# Neural-network predictions for known or invented materials (not first-principles results)

- orthorhombic MgV8Ni3 (Cmcm, #63): ML-r2SCAN charge-current spin polarization P_j -3 %
- cubic Ni4CuAl (F-43m, #216): ML-r2SCAN charge-current spin polarization P_j 31 %
- V3Co2Ti3 (Immm): ML-r2SCAN charge-current spin polarization P_j 1 %
- rhombohedral SbCu (R-3m, #166): ML-r2SCAN charge-current spin polarization P_j 8 %
- monoclinic ScIr3Sn9 (C2/m, #12): ML-r2SCAN charge-current spin polarization P_j 11 %
- orthorhombic Co5Pt2Ga (Amm2, #38): ML-r2SCAN charge-current spin polarization P_j 73 %
- GdAuPb (F-43m): ML-r2SCAN charge-current spin polarization P_j 24 %
- VPd2Au (Pmmm): ML-r2SCAN charge-current spin polarization P_j -2 %
- trigonal Sc2AlZn3NiPt3 (P3m1, #156): ML-r2SCAN charge-current spin polarization P_j 4 %
- Cr6Zr2O (P21/c): ML-r2SCAN charge-current spin polarization P_j 6 %
- Ta15Nb4MoPd2 (P21/m): ML-r2SCAN charge-current spin polarization P_j 3 %
- orthorhombic ZnNi5Pd12 (Cmmm, #65): ML-r2SCAN charge-current spin polarization P_j 43 %
- PuZr2Sc2BiSbTe5 (C2): ML-r²SCAN+rVV10 charge-current spin polarization P_j -15 %
- trigonal K6Y2V2GaRh4O22 (P-3m1, #164): ML-r2SCAN charge-current spin polarization P_j -100 %
- monoclinic Mn2Zn7Fe14CuPt42 (C2/m, #12): ML-r2SCAN charge-current spin polarization P_j 45 %
- cubic TaCr4Pd (F-43m, #216): ML-r2SCAN charge-current spin polarization P_j -2 %
- tetragonal Ni5GaSn (P4/mmm, #123): ML-r2SCAN charge-current spin polarization P_j 17 %
- orthorhombic Ba3MgZr8NiIr (Cmc21, #36): ML-r2SCAN charge-current spin polarization P_j 3 %
- orthorhombic TaCr3MoRh8 (Cmcm, #63): ML-r2SCAN charge-current spin polarization P_j -3 %
- tetragonal V6F5Ag (P-42m, #111): ML-r2SCAN charge-current spin polarization P_j 4 %
- hexagonal CoNb4Se8 (P63/mmc, #194): ML-r2SCAN charge-current spin polarization P_j 4 %
- Al3InFe4Ir6Rh2 (P4/mmm): ML-r2SCAN charge-current spin polarization P_j 71 %
- monoclinic Sr2NiTaO6 (P21/c, #14): ML-r2SCAN charge-current spin polarization P_j 100 %
- rhombohedral Np2AuGa6Si4 (R-3m, #166): ML-r2SCAN charge-current spin polarization P_j -21 %
- rhombohedral Zr6IrIn (R-3, #148): ML-r2SCAN charge-current spin polarization P_j 4 %
- monoclinic SrCe5Ta4Sn2O20 (P21/c, #14): ML-r2SCAN charge-current spin polarization P_j 82 %
- orthorhombic La13Y4Co9Au3 (Cmmm, #65): ML-r2SCAN charge-current spin polarization P_j 15 %
- monoclinic BaCu2F7 (C2/c, #15): ML-r2SCAN charge-current spin polarization P_j -3 %
- triclinic Ni2CrSe6 (P-1, #2): ML-r2SCAN charge-current spin polarization P_j 16 %
- monoclinic La25Ga10Ir2Rh3 (Cm, #8): ML-r2SCAN charge-current spin polarization P_j 1 %
- orthorhombic Ba3Eu4In4 (Immm, #71): ML-r2SCAN charge-current spin polarization P_j -15 %
- tetragonal CeIrIn5 (P4/mmm, #123): ML-r2SCAN charge-current spin polarization P_j -21 %